Surrogate-model predictions

## α-Al$_2$O$_3$, $\mathrm{F_{O}}$-$\mathrm{Sc_{Al}}$
surrogate DFT-HSE06 results
remark: shallow levels aren't counted
trap depth E$_c$ − E$_t$ (-/3-): 0.52 eV

## wurtzite GaN [P63mc], Y on Ga's site next to interstitial F
estimated DFT-HSE06 results
remark: shallow levels aren't counted
donor ionization energy (+/0): 2.58 eV

## monoclinic ZrO$_2$, $\mathrm{Mg_{Zr}}$-$\mathrm{Re_{Zr}}$
ML-estimated DFT-HSE06 results
remark: shallow levels aren't counted
trap depth E$_c$ − E$_t$ (0/-): 1.98 eV

## 2H-MoS2 [P63/mmc], interstitial Cu next to interstitial Mn
ML-DFT-HSE06 results
remark: shallow levels aren't counted
trap depth E$_c$ − E$_t$ (3+/2+): 1.18 eV

## ZnGaInO$_4$ [No. 10], $\mathrm{Te_{O}}$-$\mathrm{Fe_{i}}$, an ordered alloy
surrogate DFT-HSE06 results
remark: shallow levels aren't counted
trap depth E$_c$ − E$_t$ (2+/+): 1.24 eV

## zincblende GaAs [No. 216], $\mathrm{As_{Ga}}$-$\mathrm{Hf_{Ga}}$
ML-predicted DFT-HSE06 results
remark: shallow levels aren't counted
trap depth E$_c$ − E$_t$ (3+/2+): 1.21 eV

## BN [F-43m], Sn on B's site next to interstitial Mn
estimated DFT-HSE06 results
remark: shallow levels aren't counted
trap depth E$_c$ − E$_t$ (2+/+): 2.66 eV

## beta-Ga$_2$O$_3$ [No. 12], $\mathrm{In_{Ga}}$-$\mathrm{F_{i}}$
estimated DFT-HSE06 results
remark: shallow levels aren't counted
donor ionization energy (+/0): 3.7 eV